formula, symmetry, system, method, remark, result
75.3SiO₂-17.6Al₂O₃-7.1MgO glass (mol%), -, -, ML-r2SCAN, a learned potential made the glass, formation energy -3.0 eV/atom
monoclinic AsRh₂Sn, No. 4, -, ML-r2SCAN+rVV10, -, formation energy -0.5 eV per atom
"interface of In₀.₄₃₇₅Ga₀.₅₆₂₅As₀.₀₆₂₅P₀.₉₃₇₅ with Si₁₋ₓSnₓ (x = 0.09375), coherently strained to (001)-oriented Si", -, -, ML-HSE06+SOC, this method failed a lab check, electron barrier from the first layer into the second -0.4 eV
Cd4Se3S, Pmn21, In on Cd's site, ML-HSE06, further charges may be stable, transition level above valence band (+1/0) 1.7 eV
monoclinic HfLaO₁₁Ta₃, No. 5, -, ML-r2SCAN+rVV10, -, shear modulus 74 GPa
84.4TiO₂-15.6Lu₂O₃ glass (mol%), -, -, ML-r2SCAN+rVV10, a learned potential made the glass, density 5.5 g/cm³
orthorhombic O₆TeTlV, No. 46, -, ML-r2SCAN+U, without LO-TO splitting, highest zone-center phonon 879 cm⁻¹
monoclinic Br₂SSi, No. 15, Si-site P, "an ML model of the study of a defect (r2SCAN+rVV10, against HSE06's band edges, with one trapped carrier's self-interaction removed)", further charges may be stable, "defect's formation energy in mid-gap, under the growth that favours it 1.3 eV"
C8H12MgCl2N6O6, P-1, -, ML-r2SCAN+rVV10, -, electron effective mass 9 electron masses
amorphous Ta68Sc32 oxide, -, -, ML-r2SCAN, a learned potential made the glass, static dielectric constant 19
W7TcAl2, P4/mmm, -, ML-r2SCAN, -, shear modulus 143 GPa
tetragonal AuSn₂V, No. 123, -, ML-r2SCAN, -, estimated band gap 0.0 eV